The (01-11) surface of Sc2ThN3 (space group P-3m1) was studied in ML-r2SCAN meta-GGA, where its specific surface energy equals 1.30 J m⁻².